Nb2PS10 (space group P21212) was studied in ML-r2SCAN and r2SCAN+rVV10, where its static dielectric constant equals 5.83. Within ML-r2SCAN and HSE06, Ba<sub>12</sub>Sc<sub>4</sub>Ta<sub>3</sub>IrO<sub>24</sub> (space group #14) is found to have a static dielectric constant of 24.5. Within ML-r²SCAN, KBaNbTlF<sub>11</sub> (space group #104) is found to have a static dielectric constant of 8.5. Within ML-r2SCANh, InGa<sub>2</sub>P<sub>3</sub> (space group #9) is found to have a static dielectric constant of 11.3. Within ML-r2SCAN+rVV10, Mg<sub>3</sub>(LuO<sub>3</sub>)(OH)<sub>2</sub>Cl (space group #11) is found to have a static dielectric constant of 9.5. Within ML-r²SCAN, Li4Zr4Se3S7 (space group P3m1) is found to have a static dielectric constant of 31.3. Within ML-r2SCAN and r2SCAN+rVV10, Rb<sub>5</sub>CuSb<sub>2</sub> (space group #166) is found to have a static dielectric constant of 11.5. Within ML-r2SCAN and HSE06, NaMg2V3O10 (space group P-1) is found to have a static dielectric constant of 9.3.